Approximate values: calculated results with some random noise added.

Applied to diffusion of the Pt(Ir)-Va(Ir) complex in iridium (Fm3̄m, fcc), approximate r²SCAN gives the impurity-vacancy binding energy (positive for attraction) as about 0.16 eV.
Entry for Ni migration by the vacancy mechanism in Au (Fm-3m, fcc, on Au's site, paired with a vacancy of Au) (remark: 2 of the search's elastic bands or relaxations gave no result, which could hide a lower path): approximate r²SCAN impurity-vacancy binding energy (positive for attraction) = 0.1 eV.
The approximate r²SCAN number for the impurity-vacancy binding energy (positive for attraction) of diffusion of the Ge(Al)-Va(Al) complex in aluminium (Fm3̄m, fcc) is 0.18 eV.
Within approximate r²SCAN, the impurity-vacancy binding energy (positive for attraction) for diffusion of the Sn(Pt)-Va(Pt) complex in platinum (Fm3̄m, fcc) comes to about 0.15 eV.
Based on approximate r²SCAN, the impurity-vacancy binding energy (positive for attraction) for diffusion of the Ge(Ni)-Va(Ni) complex in nickel (Fm3̄m, fcc) is estimated at about 0.2 eV.
Question: For diffusion of the Ga(Rh)-Va(Rh) complex in elemental rhodium (Fm3̄m, fcc), what is the impurity-vacancy binding energy (positive for attraction) in approximate r²SCAN? Answer: about 0.01 eV.
Modelling diffusion of the Pd(Ti)-Va(Ti) complex in titanium (P6₃/mmc, hcp) with approximate r²SCAN, one finds that the impurity-vacancy binding energy (positive for attraction) is about 0.16 eV.
Density functional theory with approximate r²SCAN puts the impurity-vacancy binding energy (positive for attraction) for Mn migration by the vacancy mechanism in Mo (Im-3m, bcc, on Mo's site, paired with a vacancy of Mo) at about 0.05 eV.
The short answer is that the approximate r²SCAN impurity-vacancy binding energy (positive for attraction) for diffusion of the Ru(Ag)-Va(Ag) complex in metallic silver (Fm3̄m, fcc) is 0.04 eV.
For Ta migration by the vacancy mechanism in Cu (Fm-3m, fcc, on Cu's site, paired with a vacancy of Cu), the approximate r²SCAN impurity-vacancy binding energy (positive for attraction) is about 0.07 eV.
Here the impurity-vacancy binding energy (positive for attraction) for Zn migration by the vacancy mechanism in Ni (Fm-3m, fcc, on Ni's site, paired with a vacancy of Ni) is given by approximate r²SCAN as 0.05 eV.
In the approximate r²SCAN description of diffusion of the Mn(Ta)-Va(Ta) complex in elemental tantalum (Im3̄m, bcc), the impurity-vacancy binding energy (positive for attraction) is about 0.23 eV.
The value we adopt for the approximate r²SCAN impurity-vacancy binding energy (positive for attraction) of diffusion of the Ti(W)-Va(W) complex in wolfram (Im3̄m, bcc) is about -0.1 eV.
The impurity-vacancy binding energy (positive for attraction) obtained with approximate r²SCAN for diffusion of the Cr(Ir)-Va(Ir) complex in iridium (Fm3̄m, fcc) is -0.20 eV.
The short answer is that the approximate r²SCAN impurity-vacancy binding energy (positive for attraction) for diffusion of the Nb(Pt)-Va(Pt) complex in platinum (Fm3̄m, fcc) (remark: The lowest form has the vacancy as far from the guest as the definition allows, so they may repel, and be kept together only by the definition) is about 0.0 eV.
For diffusion of the In(Ti)-Va(Ti) complex in titanium (P6₃/mmc, hcp), the impurity-vacancy binding energy (positive for attraction) at the approximate r²SCAN level of theory is about 0.15 eV.
